Output of a DFT surrogate for possibly hypothetical materials:

Calculations on Lu<sub>6</sub>Sc<sub>5</sub>AlO<sub>18</sub> (Cm) with ML-r²SCAN yield a refractive index of 1.99.
With ML-r²SCAN, we obtain for monoclinic BaInF₅ (#15) a refractive index of 1.492.
Calculations on Mn<sub>2</sub>PtS<sub>6</sub> (C2/m) with ML-HSE06 yield a refractive index of 3.48.
With ML-r2SCAN, of the electrons alone, at long wavelengths, we obtain for CaScAsF<sub>2</sub> (P6<sub>3</sub>mc) a refractive index of 2.48.
Calculations on CuMgP<sub>2</sub>O<sub>7</sub> (P-1) with ML-HSE06 yield a refractive index of 1.69.
With ML-HSE06, we obtain for Hf<sub>2</sub>Zr<sub>2</sub>NbGaO<sub>12</sub> (P-1) a refractive index of 2.15.
With ML-r2SCAN, of the electrons alone, at long wavelengths, we obtain for CaYbAsF<sub>2</sub> (P6<sub>3</sub>mc) a refractive index of 2.72.
Calculations on SnBi<sub>2</sub>Cl<sub>12</sub> (P-1) with ML-HSE06 yield a refractive index of 1.90.